# Surrogate-model predictions for real and hypothetical materials

a (110)-oriented NaNdO2 surface in C2/c, monoclinic (from the bulk band edges) was studied in ML-r²SCAN (remark: 4f levels left out), where its ionization energy equals 4.4 eV. CeNiSn in R-3m, rhombohedral was studied in ML-r2SCAN, from the Fermi surface, where its mean plasma frequency equals 1.8 eV. Within ML-r2SCAN with HSE06's shift, melt-quenched amorphous Zr–Y–O (31.6 at.% Zr, 2 at.% Y and 66.3 at.% O) (remark: a learned potential made the glass; this method failed a lab check) is found to have an estimated Tauc gap of 5.1 eV. the Nb3B4(001)/MnF2(110) interface was studied in ML-r2SCAN+rVV10 (remark: this method failed a lab check), where its work of separation equals 1.6 J/m². Cd2Ru3O8 in C2/m, monoclinic was studied in ML-r²SCAN (remark: without LO-TO splitting), where its highest zone-center phonon frequency equals 667 cm-1. Within ML-r²SCAN, Ag3Sb on InAlAs2(110) is found to have an interface energy of 0.6 J/m². Within ML-r²SCAN, the (112) surface of ZrTi2As4 in I4/mmm is found to have a work function of 4.6 eV. VRh3(110)/CdTe(110) was studied in ML-r2SCAN+rVV10 with HSE06 band edges (remark: this method failed a lab check), where its electron barrier equals 0.2 eV. Within ML-HSEsol, Na6Cu3Si2Ag3Sb2 in P21/c, monoclinic is found to have an estimated band gap of 0.6 eV. Ca2Mg2MnZnTe6 in P-1, triclinic was studied in ML-r2SCAN+rVV10, where its hole mass equals 1.2 m_e. LaAgIn5 in P4/mmm, tetragonal was studied in ML-r2SCAN+rVV10, where its bulk modulus equals 58 GPa. Within ML-r²SCAN, a neutral germanium vacancy defect in NaGeB6 in Cmce, orthorhombic (Ge-rich) is found to have a formation energy of 3.9 eV. Within ML-r²SCAN, Tc3Ta on amorphous Al2O3 (remark: a learned potential made the glass) is found to have a unrelaxed work of separation of 2.4 J/m². La2Nb2O4Se in Pnma, orthorhombic was studied in ML-r2SCAN and HSE06, where its static dielectric constant equals 18. the ScSb/6H-SiC(0001) metal-semiconductor junction was studied in ML-r2SCAN with HSE06 band edges (remark: this method failed a lab check), where its electron barrier equals 1.1 eV. Within ML-r²SCAN, LiCaGe6 in P-1, triclinic is found to have a mean linear thermal expansion at 300 K of 15 ppm/K.